Please note that all values here are machine-learned estimates of the indicated method's results, not actual calculations or measurements. Some random noise has been added.

[ML-r2SCAN] The solute segregation energy (energy with the dopant at its preferred interface site less that with it in the semiconductor) for Cr at an interstitial site located at the silicon(001)/antimony boundary (remark: an idealized interface) is -0.3 eV.
Evaluating the relaxed work of separation (impurity left on the energetically preferred surface) for antimony(0001) on strontium orthotitanate (001) with an amount of S equivalent to 2.29 ML between them (remark: not checked against measurements) with ML-r2SCAN gives 0.3 J/m^2.
ML-r2SCAN | the interface between silver(001) and tin dioxide (101) containing 3/4 ML of C (remark: not checked against measurements) | relaxed adhesion energy (work per area to split the interface, minimized over which surface keeps the impurity) | 0.3 J/m^2
The ML-r2SCAN+rVV10 value of the relaxed film-substrate work of separation for the nickel monoaluminide (110)/titanium monoboride (101) interface after the addition of 10.1 atoms/nm² of B (remark: this method has passed no lab check, and failed one on pairs that react) is 3.4 J/m^2.
The relaxed work of separation (impurity left on the energetically preferred surface) that ML-r2SCAN assigns to iridium(001)/β-gallia-type alumina(100) with 0.78 ML of Zr between film and substrate (remark: not checked against measurements) is 0.92 J/m^2.
ML-r2SCAN predicts the segregation energy (final minus initial energy as the dopant leaves the semiconductor interior for the best interface site) for an interstitial Ti atom placed at the yttrium monosilicide (CrB type)-on-SiGe(110) interface (remark: an idealized interface) to be about -1.4 eV.
The total binding energy (energy released on assembling the neutral cluster from isolated neutral defects) that ML-HSE06 assigns to the vacancy-dopant cluster Zn2PV in diamond cubic Si (#227) is about 5.2 eV.
Modelling the W_{Si}-Nb_{Si} complex in zincblende Si0.5Ge0.5 (long-range-ordered alloy) with ML-HSE06, one finds that the binding energy of the complex for neutral defects (positive if bound) is about 1.9 eV.
The ML-r2SCAN value of the segregation energy (minimum dopant energy over interface sites minus its energy within the semiconductor) for one Mg atom in place of a host Si atom in the interfacial region of trinickel silicide (Cu3Au type)/SiGe(001) (remark: an idealized interface) is -2.1 eV.
Question: For H on Ge's site next to Sr on Ge's site in diamond-cubic Ge (Fd-3m), what is the binding energy of the complex (isolated defects minus complex) for neutral pair from neutral constituents in ML-HSE06? Answer: 2.6 eV.
The ML-HSE06 result for the interstitial trapping energy (energy before capture minus energy after, neutral charge states throughout) of the complex formed when the Ru interstitial joins a complex of one vacancy and four Te on adjoining lattice sites in Ge is 1.47 eV.
Note on platinum(001)/lithium tantalate (10-10) with Si impurities at 7.1e14 cm⁻² between film and substrate (remark: not checked against measurements): relaxed film-substrate work of separation with ML-r2SCAN is about 1.31 J/m^2.
Using ML-r2SCAN, we find that the film-substrate work of separation (including relaxation, with the impurity remaining on the surface where it is more stable) for magnesium(0001) on zirconium carbide (001) with C at a dose of 1.3e15 cm^-2 where the two meet (remark: not checked against measurements) is 1.1 J/m^2.
The dopant segregation energy (positive if the dopant prefers the semiconductor interior to every interface site) for As on the Si sublattice at the Rh2Si/silicon(110) interface (remark: an idealized interface), according to ML-r2SCAN, is about -1.1 eV.
System: Na on Si's site next to Ni on Ge's site in zinc-blende SiGe (F-43m, an ordered alloy); functional: ML-HSE06; binding energy (positive if they attract) (between neutral defects): 1.80 eV.
[ML-r2SCAN+rVV10] The relaxed work of separation for AgMg(110) on scandium diboride (10-11) with B at a dose of 9.6e14 cm^-2 where the two meet (remark: this method has passed no lab check, and failed one on pairs that react) is about 1.66 J/m^2.
With ML-HSE06, the complex binding energy (energy released on pairing) for neutral pair from neutral constituents for an O dopant on a N site neighboring a Ca dopant on a Si site in β-Si3N4 (P6_3/m) is 5.6 eV.
